Estimated by a model fitted to DFT

Q: What does ML-estimated r2SCAN+rVV10 give for Pt(111) covered by NdS(100)?
A: The ideal work of separation (W_sep) is 2.96 J m-2.